Q: What does ML-r²SCAN give for LaMgAgIn [P4/mmm]?
A: The abs. cross section per particle volume (small sphere in water, 700–1350 nm) is 5.12 μm²/μm³.

Task: estimate the ML-r²SCAN result for Mg7Mn2Zn3In [I-4m2].
Answer: abs. cross section per particle volume (small sphere in water, 700–1350 nm) 2.96 μm²/μm³

Task: estimate the ML-r²SCAN result for BaCu4Al4 [I4/m].
Answer: abs. cross section per particle volume (small sphere in water, 700–1350 nm) 3.52 μm²/μm³

Q: What does ML-r²SCAN give for Ba6Al4PdAu [P-3m1]?
A: The abs. cross section per particle volume (small sphere in water, 700–1350 nm) is 7.05 μm²/μm³.

Task: estimate the ML-r²SCAN result for Fe8BP2 [C2/m].
Answer: abs. cross section per particle volume (small sphere in water, 700–1350 nm) 4.82 μm²/μm³

Q: What does ML-r²SCAN give for Mg2Pd5Ir5 [C2/m]?
A: The abs. cross section per particle volume (small sphere in water, 700–1350 nm) is 2.60 μm²/μm³.

Task: estimate the ML-r²SCAN result for Pt4Li3B [I4/mmm].
Answer: abs. cross section per particle volume (small sphere in water, 700–1350 nm) 5.16 μm²/μm³

Task: estimate the ML-r²SCAN result for PtCu4Ge2 [Cmmm].
Answer: abs. cross section per particle volume (small sphere in water, 700–1350 nm) 4.57 μm²/μm³

Task: estimate the ML-r²SCAN result for ZrCr2Cu3 [P4/mmm].
Answer: abs. cross section per particle volume (small sphere in water, 700–1350 nm) 4.78 μm²/μm³

Task: estimate the ML-r²SCAN result for VGaRhAl [F-43m].
Answer: abs. cross section per particle volume (small sphere in water, 700–1350 nm) 8.09 μm²/μm³

Q: What does ML-r²SCAN give for Co5Pt2Ga [P-6m2]?
A: The abs. cross section per particle volume (small sphere in water, 700–1350 nm) is 3.67 μm²/μm³.

Task: estimate the ML-r²SCAN result for YbNi2In4 [P21/m].
Answer: abs. cross section per particle volume (small sphere in water, 700–1350 nm) 5.21 μm²/μm³